A fitted model's guesses for possibly hypothetical materials (not simulated directly)

Calculations on CdPdS4 (2L) with ML-r2SCAN+rVV10 (remark: this method failed a lab check) yield a work of separation of 0.44 J m⁻².

Calculations on Zn7HgCd8Te4Se12(1 0 1) surface (space group P1) with ML-r²SCAN yield a surface energy per unit area of 0.3 J m⁻².